A fitted model's guesses for known or invented materials (not calculations).

melt-quenched amorphous Si0.51Al0.38Ti0.11O1.14N0.44 | ML-r²SCAN (remark: a learned potential made the glass) | formation energy -2.42 eV/atom
Mg2Co3Zn (R-3m), neutral Zn vacancy, Zn-rich | ML-r²SCAN | formation energy 1.78 eV
Mg3O2S (Immm, no. 71) | ML-HSE | static dielectric constant 13.5
ordered Ga0.5In0.5P (I-42d, no. 122), In interstitial migration, ion charge: 3, path: the easiest | ML-HSE06 on a learned potential's paths | migration barrier 0.82 eV
InLa3O (Pm-3m, no. 221) | ML-r²SCAN+rVV10, quasi-harmonic to first order | mean linear thermal expansion at 300 K by r2SCAN 10.0 10⁻⁶/K
Ga2Ge7 (Amm2, no. 38) | ML-r²SCAN | estimated band gap 0.00 eV
Ga2Sn2O7 (P41212) | an ML model of a calculation of effective masses (r²SCAN on HSE06's structure, without spin-orbit coupling) | mean hole mass 7.6 mₑ
trinickel silicide (Ni3Si) (I4/mcm, no. 140), (1 1 0) face | ML-r²SCAN | work function 4.66 eV
SrCo3NiSn3Pt (P1) | ML-r²SCAN | estimated band gap 0.00 eV
TeSe2 (R-3m), In on Se's site | ML-HSE (remark: further charges may be stable) | transition level above valence band (+1/0) 0.39 eV
SnOsSiO4F (C2/c) | ML-r²SCAN+U | estimated band gap 1.11 eV
NpSrK2Se4 (P2/m, no. 10) | ML-r²SCAN+rVV10 | mean electron effective mass 7.0 electron masses
fcc copper, isolated Co solute atom | ML-r²SCAN | heat of solution from its element 0.53 eV
InMgB4(10-12) surface (P6/mmm, no. 191) | ML-r²SCAN | work function 3.94 eV
SnMnPr (P63/mmc, no. 194) | ML-r²SCAN | plasma frequency 1.98 eV
Os2Al2H3(0 1 0) surface (Pbam, no. 55) | ML-r²SCAN | surface energy 1.18 J/m²
Ti7PdS16 (Amm2, no. 38) | ML-HSE06+D3 | formation energy -1.27 eV per atom
GeB5(0 1 0) surface (Pmc21, no. 26) | ML-r²SCAN | ionization potential 4.98 eV
CuPdCd (Cmcm, no. 63) | ML-r²SCAN | plasma frequency 6.82 eV
CuAl2(211) on top of SrO(100), coincidence cell 2 | ML-r²SCAN+rVV10 with HSE06 band edges (remark: this method failed a lab check) | electron barrier 1.17 eV
C4H8Br3GaO (P21/m, no. 11) | ML-r²SCAN+rVV10 | formation energy -0.43 eV per atom
amorphous Sb30Si70 | ML-r²SCAN with HSE06's shift (remark: a learned potential made the glass; this method failed a lab check) | estimated Tauc gap 0.82 eV
V2MnCaNa2O8(0 1 0) surface (P21/c, no. 14) | ML-r²SCAN+U | ionization potential 5.40 eV
C7H8AgN5O3 (P-1, no. 2) | ML-r²SCAN | shear modulus 6.6 GPa